Estimated by a model fitted to DFT

Compound	System	Method	Remark	Result
w-AlN	first-neighbour pair formed by the C-on-N substitution and the Lu-on-Al substitution	ML-HSE06	shallow levels aren't counted	location of ε(+1/0) above the valence band edge 0.62 eV
zinc-blende InP	Nb_In substitution paired with a missing indium atom	estimated HSE06	shallow levels aren't counted	location of ε(0/-1) above the valence band edge 0.65 eV